amorphous Hf₀.₇₉Lu₀.₁₁Zr₀.₁O₁.₉₄₅ was studied in ML-r²SCAN+rVV10 (remark: a learned potential made the glass), where its Young's modulus equals 146 GPa. Within ML-r2SCAN, Bi19C18S [R-3] is found to have a bulk modulus of 43.4 GPa. amorphous SiO₂/HfO₂ with a mixed-oxide dipole layer (75% Y, 25% Yb) was studied in ML-r2SCAN (remark: a learned potential made the glass; this method failed a lab check; the HfO2 is largely crystalline), where its threshold shift equals -0.365 V. Mn₆MgSr₈O₂₀ [P1, triclinic] was studied in ML-HSE06, where its predicted band gap equals 2.90 eV. AlNa₃Cs₃Sb₃ [P3̄m1, trigonal] was studied in ML-r²SCAN+rVV10, where its predicted band gap equals 1.11 eV. the Sn₇Pt₂Sr₃(131) surface [Cmmm, orthorhombic] was studied in ML-r2SCAN, where its surface energy equals 0.63 J/m². Within ML-r2SCAN, the BP (001)–ScRu interface is found to have an interface energy of 0.12 J/m². Within ML-r²SCAN+U+rVV10, PuNi3Ag8F18 [Cmcm] (at 300 K) is found to have an isotopically pure lattice thermal conductivity of 0.91 W/(m K). Within ML-r²SCAN and r²SCAN+rVV10, Ga₃SbAs₂ [Cc, monoclinic] is found to have an electronic permittivity of 12.8. Within ML-r²SCAN with HSE06 band edges, the AlGaN₂ (101̄0)–CuS interface (remark: this method failed a lab check) is found to have an electron barrier of 2.15 eV. CaP2Si [P63/mmc] was studied in ML-r²SCAN, quasi-harmonic to first order, where its mean linear thermal expansion at 300 K by r2SCAN equals 11.7 10⁻⁶/K. C₁₀H₁₆O₄ [P1̄, triclinic] was studied in ML-r²SCAN+rVV10, where its formation energy equals -0.36 eV per atom.